Estimates from a network trained on simulations.

formula	symmetry	case	functional	result
hexagonal NiIrLa$_{2}$P$_{2}$	No. 187	-	ML-DFT-r2SCAN	dip reflectivity R$_{dip}$ 34 %
orthorhombic Ir$_{6}$Ni$_{4}$Ta$_{2}$LaCa$_{7}$	No. 65	-	ML-DFT-r2SCAN	imaginary part of the interband dielectric function at 1.25 eV 28
orthorhombic Pt$_{15}$NiSe$_{16}$	No. 69	at 300 K	ML-r²SCAN+rVV10	lattice thermal diffusivity 8 mm²/s
Y4Sn2Au	P4/mmm	-	ML-DFT-r2SCAN	visible light transmittance of a 10 nm film 31 %